ML estimates for known or invented materials (not calculations):

Calculations on the (01-15) surface of MgCdS2 (R32) with ML-r2SCAN+rVV10 yield an ionization potential of 6.17 eV. Calculations on In$_{2}$Si$_{2}$O$_{7}$(110) (C2/m) contacted by LaNi$_{2}$(110) (Fd-3m) with ML-r2SCAN+rVV10 with HSE06 band edges (remark: this method failed a lab check) yield an electron barrier of 0.44 eV. With ML-r2SCAN+D3, we obtain for glassy Ga$_{16}$Te$_{84}$ (at.%) (remark: a learned potential made the glass) a predicted gap without tail states of 0.89 eV. With ML-DFT-r2SCAN, we obtain for an Ag$_{2}$Se$_{2}$Sr(001) slab (I4/mmm) (from the bulk band edges) an ionization potential of 4.08 eV.